- copper silicide (CuSi) (No. 198), (110) slab, from the bulk band edges: ML-DFT-r2SCAN ionisation energy 5.02 eV
- sodium oxide (NaO₂) (No. 122), (110) slab, from the bulk band edges: ML-DFT-HSE06 ionisation energy 6.32 eV
- lithium tungsten sulfide (Li₂WS₄) (No. 62), (001) slab, from the bulk band edges: ML-DFT-HSE06 ionisation energy 6.78 eV
- zinc tin oxide (ZnSnO₃) (No. 148), (101̄4) slab, from the bulk band edges: ML-r²SCAN+U ionisation energy 7.92 eV